At the ML-r2SCAN+rVV10 level, SrP4Se6 [P1] shows an estimated ∂E_g/∂(ln V) of 1.78 eV.
According to ML-r2SCAN meta-GGA, Sc6Ga2W4C11 [P63/mmc] has a transverse wave speed c_T of 4.25 km s⁻¹.
At the ML-r2SCAN meta-GGA level, BiPd4In3 [P4/mmm] shows a wavelength at the reflectance minimum of 525 nm.
According to ML-r2SCAN meta-GGA, CaZr2Cu4Si4 [P-43m] has an imaginary relative permittivity (2nk) at 633 nm of 21.9.
At the ML-r2SCAN+U level, MgMn2ZnW2O12 [P-31c] (temp. 300 K) shows a thermal-conductivity-weighted median phonon group velocity of 3.02 km s⁻¹.
At the ML-r2SCAN meta-GGA level, Ba3CdO4 [Cmmm] shows a vibrational Helmholtz energy A_vib at 600 K of -163 meV atom⁻¹.
At the ML-r2SCAN meta-GGA level, Ti4GaC3 [Cmc21] shows a 550 nm reflectance of 47.8 %.
According to ML-r2SCAN meta-GGA, Zr4P3 [I-43d] has a wavelength at the reflectance minimum of 415 nm.